Surrogate-model predictions

surrogate HSE06 predicts that As occupying one O site directly beside the Fe_i defect in monoclinic ZrO2 (remark: shallow levels aren't counted) has a transition level above valence band (+7/+5) of 1.43 eV.
estimated HSE06 gives a single O atom replacing N as a nearest neighbour of O at a site normally held by N in wurtzite AlN a pair binding energy (O_N(-1) + O_N(+1) → O_N–O_N(0)) of 1.17 eV.
estimated HSE06 gives a complex of a lanthanum atom occupying a hafnium site and an oxygen atom at an interstitial site in HfO2 in Pca21 an equilibrium binding energy at mid-gap of 0.37 eV.
ML-predicted HSE06 gives the Ag_C substitutional defect with B on the C sublattice as its nearest neighbour in 4H-SiC (remark: shallow levels aren't counted) a -1/-2 thermodynamic level (from VBM) of 1.94 eV.
ML-estimated HSE06 gives a nearest-neighbor pair of an extra, interstitial Cu atom and Y substituting for Ga in wurtzite GaN a binding energy (Fermi level at the conduction band's bottom) of 0.43 eV.
surrogate r2SCAN predicts that Re(i), q = +1 in θ-Al2O3 has a migration enthalpy of 0.92 eV.